Neural-network predictions for known or invented materials (not simulated directly).

ordered Sc4Al0.5In0.5GeN2 in No. 149 by ML-r²SCAN => imaginary part of the interband dielectric function at 3 eV 9.2
Cu4LaGe2 in No. 65 by ML-r²SCAN => imaginary part of the interband dielectric function at 3 eV 11.0
tetragonal Sn3Ru2 by ML-r²SCAN => imaginary part of the interband dielectric function at 3 eV 19.0
SnInNi2Ba in No. 129 by ML-r²SCAN => imaginary part of the interband dielectric function at 3 eV 7.59